# Values estimated by a neural network for possibly hypothetical materials (not first-principles results)

Ga2Si2O7 (space group C2/m), (010) surface, from the bulk band edges by ML-r2SCAN → ionization potential 7.98 eV
BaCa2Ag6 (space group Cmce) by ML-r2SCAN → estimated E$_{gap}$ 0.00 eV
La$_{3}$Si$_{11}$ (space group Immm, #71) by ML-r2SCAN (remark: without LO-TO splitting) → highest optical phonon frequency at Γ 418 cm-1
SrBi$_{2}$Ta$_{2}$O$_{9}$(100) (Cmc2$_{1}$)/GaSb(100) (F$\bar{4}$3m) interface by ML-r2SCAN+rVV10 with HSE06 band edges → E$_{v}$(SrBi$_{2}$Ta$_{2}$O$_{9}$) - E$_{v}$(GaSb) -3.29 eV